Estimates for ideal, clean interfaces

Ti₂InN(0001) [P6₃/mmc]/HoTe(100) [Fm3̄m] interface by surrogate r²SCAN+rVV10 → separation work 2.33 J/m2
Zr(0001) [P6₃/mmc]/BaCu₂O₂(100) [I4₁/amd] interface by surrogate r²SCAN+rVV10 (remark: this method failed a lab check: work of separation) → separation work 2.21 J/m2
TiAl(101) [P4/mmm]/Mg₃NF₃(100) [Pm3̄m] interface by surrogate r²SCAN+rVV10 (remark: this method failed a lab check: work of separation) → separation work 1.03 J/m2
TiRe(100) [Pm3̄m]/NdBO₃(101) [Pnma] interface by surrogate r²SCAN+rVV10 (remark: this method failed a lab check: work of separation) → separation work 1.49 J/m2
C2/m NbTe2(10-1) on Fm-3m TaC(100) by surrogate r²SCAN+rVV10 → separation work 0.72 J/m2
Cmcm ZrGe2(010) on Fm-3m SrS(100) by surrogate r²SCAN+rVV10 (remark: this method failed a lab check: work of separation) → separation work 0.7 J/m2
P-3m1 CaMg2Sb2(0001) on R-3m RbDyO2(10-11) by surrogate r²SCAN+rVV10 → separation work 0.77 J/m2
Sr₃P₄(110) [Fdd2]/BaGeO₃(001) [P2₁2₁2₁] interface by surrogate r²SCAN+rVV10 → separation work 0.79 J/m2
ZrRh₃(111) [Pm3̄m]/Sr₂Ru₃O₁₀(100) [C2/m] interface by surrogate r²SCAN+rVV10 → separation work 2.65 J/m2
film of Ce(001) on WO₃(1̄01) (monoclinic tungsten trioxide type) by surrogate r²SCAN+rVV10 (remark: this method failed a lab check: a work of adhesion's change between two substrates) → ideal work of separation (W_sep) 2.13 J/m2
ErMg(111) [Pm3̄m]/Sr₂Ge(100) [Pnma] interface by surrogate r²SCAN+rVV10 (remark: this method failed a lab check: work of separation) → separation work 1.4 J/m2
ScGe(111) [Cmcm]/CaO₂(001) [I4/mmm] interface by surrogate r²SCAN+rVV10 (remark: this method failed a lab check: work of separation) → separation work 5.62 J/m2
Cu₂CdSnTe₄(103) [I4̄2m]/ZrS₂(0001) [P3̄m1] interface by surrogate r²SCAN+rVV10 → separation work 0.24 J/m2
P6/mmm TaB2(0001) on P63/mmc Nb2GaC(0001) by surrogate r²SCAN+rVV10 → separation work 6.77 J/m2
P-3m1 La2O2Se(0001) on Fm-3m Na2Se(111) by surrogate r²SCAN+rVV10 → separation work 0.38 J/m2
CdS(0001)B [P6₃mc]/GaAs(111)A [F4̄3m] interface by surrogate r²SCAN+rVV10 → separation work 1.69 J/m2